Estimates from a network trained on simulations for materials that may not exist:

## Rb<sub>2</sub>AgCl<sub>3</sub> in Pnma, No. 62
ML-r2SCAN and r2SCAN+rVV10 results
total (electronic + ionic) dielectric constant: 5.56